# Surrogate-model predictions for materials that may not exist

SrCdFe2As2F2 [P4mm] was studied in ML-DFT-r2SCAN, where its electron effective mass equals 2.9 m0.
Within ML-r²SCAN+rVV10, Cs7Ca14MgBr37 [C2/c] is found to have an effective mass of holes of 9.4 m0.
Within ML-RPBE, a (0 1 1) slab of manganese chromium ruthenium carbide Mn2Cr4Ru3C3 [Cmme, No. 67] is found to have a ΔE_O (RPBE) of -1.02 eV.
Within ML-r²SCAN+rVV10, Si5H12BrNO [P21/m, No. 11] is found to have an effective mass of holes of 3.9 m0.